Estimates, from a fitted model

For each compound: ML-estimated thermal conductivity k [W m⁻¹ K⁻¹]; ML-estimated bulk modulus [GPa]; ML-estimated volume per atom [Å^3]; ML-estimated Young's modulus [GPa]; ML-estimated energy of formation [eV/atom]
HfCaTlF$_7$ | 0.95 43.5 15.55 55 -3.62
V$_2$Se$_3$ | 2.67 78 18.57 105 -0.91
Bi$_4$Pt$_3$Fe$_3$ | 6.7 93 19.59 72 -0.11
Fe12Mo | 20.8 157 12.16 213 0.03
LiFe$_2$S$_3$ | 5.7 38.1 19.04 45.0 -0.79
Ti$_{1.0188}$Al$_{1.9566}$Ge$_{0.0239}$As$_{0.001}$ | 31.1 109 15.97 197 -0.43
Zn$_2$LaAs$_2$ | 2.59 68 21.9 99 -0.82
Hg$_2$As$_2$O$_5$ | 1.68 35.2 16.49 39.2 -1.08
NiFeSb | 20.1 126 15.71 139 -0.17
RbYb2Ag3Se5 | 0.65 46.3 25.0 49.6 -1.16
BiGa$_2$Se$_4$ | 1.03 26.7 26.6 45.9 -0.61
TiNa$_2$O$_3$ | 2.85 65 13.04 89 -2.68
Ho2Ni2O5 | 3.38 166 11.35 195 -2.69
Ag$_6$Y$_2$Ba$_3$Ge$_3$Se$_{15}$ | 0.393 43.7 26.0 50.0 -1.02
AlLa$_4$S$_3$ | 15.1 74 26.5 97 -1.91
CeOSbTe$_2$ | 0.73 49.4 26.3 54 -1.55
V2CoP | 12.0 211 12.01 296 -0.67
Y$_{0.99}$In$_{0.01}$VO$_4$ | 9.5 134 13.30 138 -3.19
Ga4GeO7 | 4.83 119 12.48 136 -2.10
orthorhombic BiCuSBr$_2$ [Cmcm, no. 63] | 0.72 34.2 24.6 39.3 -0.55
OsDyAsO | 6.4 146 16.40 157 -1.79
Ba3NiOsO6 [R-3c] | 1.71 105 15.41 114 -2.28
PdCa$_4$O$_6$ | 2.37 122 12.68 155 -2.60
Zn$_3$Nd$_2$Na$_5$F$_{17}$ | 1.36 58 13.08 66 -3.28
Tl4PbCl6 | 0.317 21.2 29.8 21.8 -1.10
Eu$_2$Nd$_3$Rb$_3$O$_9$ | 2.31 84 17.79 111 -3.11
SiAg8O6 | 1.07 84 14.69 44.3 -0.73
NbC$_4$BrO$_9$ | 2.80 15.8 15.65 28.8 -1.51
PrKH$_4$ | 3.04 28.3 15.45 47.7 -0.53
TiTa$_2$S$_6$ | 5.3 51 19.41 75 -1.27
Sr$_{0.55}$Mg$_{0.45}$F$_2$ | 3.00 69 13.56 86 -4.06
Ru$_2$La$_2$S$_7$ | 1.98 90 19.86 102 -1.40